Estimates, from a fitted model

# ML-estimated electron effective mass [free electron masses]
rhombohedral Te$_{4.222}$N$_{0.02}$C$_{0.98}$ (space group R$\bar{3}$m) 0.218
Mg$_2$Ga$_{0.04}$Sn$_{0.96}$ 0.374
InSbO$_3$ 0.98
AgSe8Ga5 0.159
hexagonal LiK$_2$Sb (space group P6$_3$/mmc) 0.199
HgSrSe$_2$ 0.191
P$_{0.94}$N$_{0.06}$ 0.451
CdGa$_{0.1}$In$_{1.9}$Te$_4$ 0.119
cubic Ge$_{0.98}$Eu$_{0.02}$Te (space group Fm$\bar{3}$m) 0.128
KSe (space group I4/mcm) 0.496
cubic Cd$_{1.45}$In$_{1.1}$Ru$_{0.36}$Sn$_{0.09}$O$_4$ (space group Fd$\bar{3}$m) 0.448
Cd1.45Dy0.055Sc1.045Ge0.45O4 0.376
GdLi$_3$S$_3$ 1.13
TbY$_3$S$_6$ 0.78
Ge$_{0.02}$C$_{0.98}$ 0.81
SnK$_5$P$_3$ 0.272